Learned estimates of DFT results for real and hypothetical materials (not first-principles results).

Q: What does ML-HSE06+SOC give for GaAs/Al0.8125Ga0.1875As on GaSb(001) (remark: this method failed a lab check)?
A: The ΔE_c (second layer relative to the first layer) is 0.58 eV.

Task: estimate the ML-r2SCAN+rVV10 result for a-Si₁₀S₆₉Se₂₁ (remark: a learned potential made the glass).
Answer: elastic modulus (E) 10.6 GPa